Q: What does ML-r²SCAN+U give for the (001) surface of Gd2NiO4 (I4/mmm)?
A: The VBM depth below vacuum is 5.17 eV.

Q: What does ML-r2SCAN meta-GGA give for the (01-11) surface of La2O2Se (P-3m1)?
A: The VBM depth below vacuum is 4.72 eV.